Compound & Method & Remark & Hole barrier from the first layer into the second [eV] \\
\hline
Zn$_{0.625}$Cd$_{0.375}$Te/Zn$_{0.75}$Cd$_{0.25}$Te heterostructure, strained to GaAs (001) & ML-HSE06 + SOC & this method failed a lab check & 0.04 \\
ZnSe/GaAs0.4375P0.5625 on GaAs(001) & ML-HSE06 + SOC & this method failed a lab check & -0.72 \\
In$_{0.1875}$Al$_{0.8125}$P/Al$_{0.1875}$Ga$_{0.8125}$As heterostructure, strained to GaAs (001) & ML-HSE06 + SOC & this method failed a lab check & -0.75 \\
In0.5625Ga0.4375As/In0.25Ga0.75Sb on GaSb(001) & ML-HSE06 + SOC & this method failed a lab check & -0.51 \\
GaAs/Al0.1875Ga0.8125As0.75Sb0.25 on InP(001) & ML-HSE06 + SOC & this method failed a lab check & -0.03 \\
In$_{0.0625}$Al$_{0.9375}$Sb/In$_{0.5625}$Al$_{0.125}$Ga$_{0.3125}$As$_{0.5}$Sb$_{0.5}$ heterostructure, strained to GaSb (001) & ML-HSE06 + SOC & this method failed a lab check & -0.05 \\
In$_{0.6875}$Ga$_{0.3125}$As/In$_{0.8125}$Al$_{0.1875}$As heterostructure, strained to InP (001) & ML-HSE06 + SOC & this method failed a lab check & 0.06 \\
In$_{0.5}$Ga$_{0.5}$As$_{0.9375}$Sb$_{0.0625}$/GaAs$_{0.625}$P$_{0.375}$ heterostructure, strained to In$_{0.375}$Al$_{0.625}$As (001) & ML-HSE06 + SOC & this method failed a lab check & 0.09 \\
In0.6875Ga0.3125As0.8125P0.1875/In0.4375Al0.5625As0.5P0.5 on GaAs0.875P0.125(001) & ML-HSE06 + SOC & this method failed a lab check & 0.59 \\
Si$_{0.0625}$Ge$_{0.9375}$/GaAs$_{0.3125}$P$_{0.6875}$ heterostructure, strained to GaAs$_{0.5}$P$_{0.5}$ (001) & ML-HSE06 + SOC & this method failed a lab check & 0.93 \\
In$_{0.8125}$Ga$_{0.1875}$As/CdS$_{0.8125}$Se$_{0.1875}$ heterostructure, strained to GaSb (001) & ML-HSE06 + SOC & this method failed a lab check & 1.08 \\
Si$_{0.09375}$Ge$_{0.90625}$/Al$_{0.4375}$Ga$_{0.5625}$As heterostructure, strained to InP (110) & ML-HSE06 + SOC & this method failed a lab check & 0.74 \\
In$_{0.125}$Al$_{0.5}$Ga$_{0.375}$P/AlSb heterostructure, strained to ZnTe (001) & ML-HSE06 + SOC & this method failed a lab check & -0.52 \\
CdS/In$_{0.5625}$Al$_{0.4375}$As heterostructure, strained to InP (001) & ML-HSE06 + SOC & this method failed a lab check & -1.19 \\
AlAs0.125Sb0.875/In0.8125Al0.1875As on InP(001) & ML-HSE06 + SOC & this method failed a lab check & 0.39 \\
In$_{0.8125}$Ga$_{0.1875}$As/Al$_{0.6875}$Ga$_{0.3125}$As$_{0.625}$Sb$_{0.375}$ heterostructure, strained to GaAs (001) & ML-HSE06 + SOC & this method failed a lab check & 0.02 \\